Task: estimate the ML-r2SCAN+rVV10 with HSE06 band edges result for P63/mmc GaS(0001) on F-43m InP(110).
Answer: valence band offset of GaS with respect to InP -0.68 eV

Task: estimate the ML-r2SCAN+rVV10 with HSE06 band edges result for α-ZnAl2S4(100) with a chalcopyrite magnesium germanium phosphide (110) overlayer.
Answer: valence band offset of MgGeP2 with respect to ZnAl2S4 1.25 eV

Task: estimate the ML-r2SCAN+rVV10 with HSE06 band edges result for Aea2 Si2CN4(100) on R-3m SrZrN2(10-14).
Answer: valence band offset of Si2CN4 with respect to SrZrN2 -1.66 eV

Q: What does ML-r2SCAN+rVV10 with HSE06 band edges give for cubic lead telluride (100) with a trigonal MgBe2N2(0001) overlayer, fit 2?
A: The valence band offset of MgBe2N2 with respect to PbTe is -0.66 eV.

Q: What does ML-r2SCAN+rVV10 with HSE06 band edges give for Fm-3m Cs2PtCl6(111) on P63/mmc YSF(0001)?
A: The valence band offset of Cs2PtCl6 with respect to YSF is -1.25 eV.

Q: What does ML-r2SCAN+rVV10 with HSE06 band edges give for hexagonal lanthanum fluoride selenide (10-10) with a monoclinic zinc tungstate (010) overlayer?
A: The valence band offset of ZnWO4 with respect to LaSeF is -2.55 eV.

Q: What does ML-r2SCAN+rVV10 with HSE06 band edges give for Fd-3m C(100) on R-3m Cs2O(10-14), fit 3?
A: The valence band offset of C with respect to Cs2O is -1.10 eV.

Q: What does ML-r2SCAN+rVV10 with HSE06 band edges give for P-3m1 MgBr2(0001) on P2/c ScTaO4(010)?
A: The valence band offset of MgBr2 with respect to ScTaO4 is 0.06 eV.